compound; space group; case; method; remark; result
Si₁₆Ge₁₇Se₄₀S₂₇ glass; -; -; ML-HSE06; a learned potential made the glass; predicted gap without tail states 2.71 eV
Y₃Fe₂Cu₇Sn₂S₁₅; C2, no. 5; -; ML-HSE06; -; predicted band gap 1.43 eV
tetragonal HfO₂(100) on a CuInTe₂(110) substrate; -; -; ML-r2SCAN+rVV10 with HSE06 band edges; -; valence offset (film less substrate) -3.44 eV
xenotime-type HoAsO₄; -; cadmium on the arsenic site; ML-HSE06; "further charges may be stable; 4f levels left out"; transition level above valence band (+1/0) 1.66 eV
β-AlGaO₃/β-Al₁.₅In₀.₂₅Ga₀.₂₅O₃ heterojunction, strained to β-Al₀.₅Ga₁.₅O₃ (010); -; -; an ML model of a dielectric-dependent hybrid + SOC; this method failed a lab check; electron barrier from the first layer into the second -0.16 eV
PaSiBr; R-3m, no. 166; (0001) face; ML-r2SCAN+rVV10; -; work function 4.24 eV
IrCu in contact with amorphous Al₂O₃, interfacial oxygen 4.5 nm⁻²; -; -; ML-r2SCAN; "a learned potential made the glass; this method failed a lab check"; effective work function 5.65 eV
LaPdPO; P4/nmm; (102) surface; ML-r2SCAN; -; work function 3.60 eV
RbAl₂In₂Sb₃As₄; Cc, no. 9; (11-2) face, from the bulk band edges; ML-HSE06; -; ionization energy 4.70 eV
Ag₂MgGeSe₄; P2₁2₁2₁, no. 19; -; ML-HSE06; -; predicted band gap 1.60 eV
Ti₅Sn₃ in contact with diamond(001); -; -; ML-r2SCAN; -; interface energy 3.01 J/m²
Hf3ZrTi4Pb16O48; P-3; -; ML-r2SCAN; -; electronic permittivity by r2SCAN 6.27
Tc₅RuSb; Cmce, no. 64; (001) face; ML-r2SCAN; -; work function 4.54 eV
Ra₂ZnBi₂; Ibam, no. 72; (100) face, from the bulk band edges; ML-HSE06; -; ionization energy 2.85 eV
Zn₂GaCu₁₈Ni₉; Fmm2, no. 42; (110) face; ML-r2SCAN; -; work function 4.67 eV
SrAl₂S₄; Fddd, no. 70; hydrogen in an interstitial position, defect formation energy minimized over growth conditions; ML-r2SCAN with HSE06 band edges; further charges may be stable; formation energy with Fermi level in mid gap 1.91 eV